Estimates from a network trained on simulations (not calculations)

When the YN/Ga2AsP interface is calculated with ML-r2SCAN with hybrid band edges (remark: a learned potential made the glass; this method failed a lab check), the ΔEc (insulator minus the semiconductor) is 0.0 eV.
We ran ML-r2SCAN with hybrid band edges on the Si0.8Ho0.2O1.9/InGaAs2 interface (remark: a learned potential made the glass; this method failed a lab check; 4f levels left out) and found that its ΔEc (insulator minus the semiconductor) is 4.2 eV.
We ran ML-r2SCAN with hybrid band edges on the Lu2Zr2O7/1L-MoS2 interface (remark: a learned potential made the glass; this method failed a lab check) and found that its ΔEc (insulator minus the semiconductor) is 2.8 eV.
We ran ML-r2SCAN with hybrid band edges on the Lu2Mg2O5/Ge interface (remark: a learned potential made the glass; this method failed a lab check) and found that its ΔEc (insulator minus the semiconductor) is 2.6 eV.
When the Ba2La2O5/1L-WS2 interface is calculated with ML-r2SCAN with hybrid band edges (remark: a learned potential made the glass; this method failed a lab check), the ΔEc (insulator minus the semiconductor) is 3.0 eV.
When amorphous P0.7Al0.3O2.2 on monolayer MoS2 is calculated with ML-r2SCAN with hybrid band edges (remark: a learned potential made the glass; this method failed a lab check), the ΔEc (insulator minus the semiconductor) is 2.9 eV.
We ran ML-r2SCAN with hybrid band edges on the Hf0.6Si0.4O1.45N0.36/1L-MoS2 interface (remark: a learned potential made the glass; this method failed a lab check) and found that its ΔEc (insulator minus the semiconductor) is 2.1 eV.
We ran ML-r2SCAN with hybrid band edges on amorphous TbBO3 on GaN (remark: a learned potential made the glass; this method failed a lab check; 4f levels left out) and found that its ΔEc (insulator minus the semiconductor) is 2.7 eV.
When the Pr0.8Al0.2O1.5/4H-SiC interface is calculated with ML-r2SCAN with hybrid band edges (remark: a learned potential made the glass; this method failed a lab check; 4f levels left out), the ΔEc (insulator minus the semiconductor) is 0.3 eV.
We ran ML-r2SCAN with hybrid band edges on the Hf0.7Si0.3O2/SiGe3 interface (remark: a learned potential made the glass; this method failed a lab check) and found that its ΔEc (insulator minus the semiconductor) is 2.7 eV.
When the Ba0.8Ti0.2O1.2/Ge interface is calculated with ML-r2SCAN with hybrid band edges (remark: a learned potential made the glass; this method failed a lab check), the ΔEc (insulator minus the semiconductor) is 2.1 eV.
When amorphous Si0.8Hf0.2S2 on Si is calculated with ML-r2SCAN with hybrid band edges (remark: a learned potential made the glass; this method failed a lab check), the ΔEc (insulator minus the semiconductor) is 1.7 eV.
When amorphous Ta0.7La0.3O2.2 on InSb is calculated with ML-r2SCAN with hybrid band edges (remark: a learned potential made the glass; this method failed a lab check), the ΔEc (insulator minus the semiconductor) is 2.7 eV.
We ran ML-r2SCAN with hybrid band edges on the Zr0.8Nb0.2O2.1/4H-SiC interface (remark: a learned potential made the glass; this method failed a lab check) and found that its ΔEc (insulator minus the semiconductor) is 0.0 eV.
When the B0.6Si0.4O1.24Sb0.31/4H-SiC interface is calculated with ML-r2SCAN with hybrid band edges (remark: a learned potential made the glass; this method failed a lab check), the ΔEc (insulator minus the semiconductor) is 2.1 eV.
When the Sc0.7Al0.3O1.5/In2AsP interface is calculated with ML-r2SCAN with hybrid band edges (remark: a learned potential made the glass; this method failed a lab check), the ΔEc (insulator minus the semiconductor) is 3.2 eV.
We ran ML-r2SCAN with hybrid band edges on the Pr2Si2O7/4H-SiC interface (remark: a learned potential made the glass; this method failed a lab check; 4f levels left out) and found that its ΔEc (insulator minus the semiconductor) is 1.6 eV.
When the PTaO5/1L-MoTe2 interface is calculated with ML-r2SCAN with hybrid band edges (remark: a learned potential made the glass; this method failed a lab check), the ΔEc (insulator minus the semiconductor) is 0.4 eV.
We ran ML-r2SCAN with hybrid band edges on the TiGeO3/1L-WSe2 interface (remark: a learned potential made the glass; this method failed a lab check) and found that its ΔEc (insulator minus the semiconductor) is 0.2 eV.
We ran ML-r2SCAN with hybrid band edges on amorphous Sr0.6La0.4O1.2 on GaN (remark: a learned potential made the glass; this method failed a lab check) and found that its ΔEc (insulator minus the semiconductor) is 1.3 eV.
When the Ta0.9Hf0.1O2.45/GaN interface is calculated with ML-r2SCAN with hybrid band edges (remark: a learned potential made the glass; this method failed a lab check), the ΔEc (insulator minus the semiconductor) is 1.3 eV.
When amorphous Si0.6Al0.4O0.72N0.72 on monolayer MoS2 is calculated with ML-r2SCAN with hybrid band edges (remark: a learned potential made the glass; this method failed a lab check), the ΔEc (insulator minus the semiconductor) is 2.2 eV.
We ran ML-r2SCAN with hybrid band edges on the B0.5Si0.5O1.07N0.46/1L-WSe2 interface (remark: a learned potential made the glass; this method failed a lab check) and found that its ΔEc (insulator minus the semiconductor) is 2.3 eV.
We ran ML-r2SCAN with hybrid band edges on the CaO/1L-WSe2 interface (remark: a learned potential made the glass; this method failed a lab check) and found that its ΔEc (insulator minus the semiconductor) is 2.4 eV.
We ran ML-r2SCAN with hybrid band edges on the La0.8Si0.2O1.6/Si interface (remark: a learned potential made the glass; this method failed a lab check) and found that its ΔEc (insulator minus the semiconductor) is 2.2 eV.
When amorphous P0.7In0.3O2.2 on GaN is calculated with ML-r2SCAN with hybrid band edges (remark: a learned potential made the glass; this method failed a lab check), the ΔEc (insulator minus the semiconductor) is 2.3 eV.
When the Mg2Nd2O5/GaN interface is calculated with ML-r2SCAN with hybrid band edges (remark: a learned potential made the glass; this method failed a lab check; 4f levels left out), the ΔEc (insulator minus the semiconductor) is 1.3 eV.
When amorphous Ba0.7P0.3O1.45 on GaN is calculated with ML-r2SCAN with hybrid band edges (remark: a learned potential made the glass; this method failed a lab check), the ΔEc (insulator minus the semiconductor) is 2.0 eV.
We ran ML-r2SCAN with hybrid band edges on amorphous Sr0.6Ti0.4O1.4 on 4H-SiC (remark: a learned potential made the glass; this method failed a lab check) and found that its ΔEc (insulator minus the semiconductor) is 0.1 eV.
We ran ML-r2SCAN with hybrid band edges on the Ba0.6Ta0.4O1.6/1L-WSe2 interface (remark: a learned potential made the glass; this method failed a lab check) and found that its ΔEc (insulator minus the semiconductor) is 2.8 eV.
We ran ML-r2SCAN with hybrid band edges on the Zr0.8B0.2O1.63N0.18/GaAs interface (remark: a learned potential made the glass; this method failed a lab check) and found that its ΔEc (insulator minus the semiconductor) is 1.5 eV.
We ran ML-r2SCAN with hybrid band edges on the ScO1.29N0.14/SiGe interface (remark: a learned potential made the glass; this method failed a lab check) and found that its ΔEc (insulator minus the semiconductor) is 1.8 eV.